# Output of a DFT surrogate for possibly hypothetical materials (not simulated directly)

an ML model of the study of adsorption in HSE06 (starting from r2SCAN's structures) run on MgNi2Cu3 (P6/mmm), (10-10) surface finished: adsorption energy E_ads of O at the HSE06 level = -0.38 eV
ML-r2SCAN meta-GGA run on cubic Al4Pt13Y6 (Im-3m), (111) surface finished: F adsorption energy (r2SCAN) = -2.33 eV
ML-r2SCAN meta-GGA run on ThPS (P4/nmm), (001) surface finished: H adsorption energy (r2SCAN) = 0.83 eV
an ML model of the study of adsorption in HSE06+D4 (starting from r2SCAN's structures) run on Sb2V9Se16 (P-1), (100) surface finished: E_ads of CO (HSE06+D4) = -0.82 eV